Learned estimates of DFT results for real and hypothetical materials (not first-principles results).

CaAg₂Se₂ in P-3m1, no. 164 by ML-r2SCAN+rVV10 -> rigidity modulus 22.1 GPa
Ni₃Sb electrode on ZrO₂ by ML-r2SCAN (remark: a learned potential made the glass) -> unrelaxed Wad 0.59 J/m^2